Formula & Space group & Case & Functional & Remark & Result \\
\hline
Ag2ZnGeSe4 & I-4, no. 82 & Sb substituting for Ge (Sb_Ge) & ML-r2SCAN with HSE06 band edges & further charges may be stable & (-1/0) thermodynamic transition level above the valence band edge 1.22 eV \\
Ag0.5K0.5NbO3/YScO3 heterostructure on a (001) PrScO3 substrate & - & - & an ML model of a dielectric-dependent hybrid+SOC & this method failed a lab check & conduction band offset ΔE_c (positive if lower in K0.5Ag0.5NbO3) 3.36 eV \\
CaP(10-10) on top of Mg2Sn(111) & - & - & ML-r2SCAN+rVV10 with HSE06 band edges & - & valence band offset ΔE_v (positive if lower in Mg2Sn) -0.59 eV \\
amorphous La0.9Y0.1O1.09N0.27/4H-SiC & - & - & ML-r2SCAN with hybrid band edges & a learned potential made the glass; this method failed a lab check & conduction band offset (CBO, La0.9Y0.1O1.09N0.27 relative to 4H-SiC) -0.27 eV \\